| Formula | Theory | Estimated energy gap of In0.625Al0.375As [eV] |
|---|---|---|
| interface of AlPSb (93.75% Sb) with InAlAs (62.5% In) (substrate: InAs(001)) | ML-HSE06 + spin-orbit coupling | 0.84 |